Estimated by a model fitted to DFT

According to ML-estimated r2SCAN+rVV10, Pm-3n Nb3Sn(100) on P63/mmc Os(10-11) has a work of separation W_sep of 5.19 J m⁻².
According to ML-estimated r2SCAN+rVV10, hexagonal Co(0001) on Mo3Ga(111) has a work of separation W_sep of 4.26 J m⁻².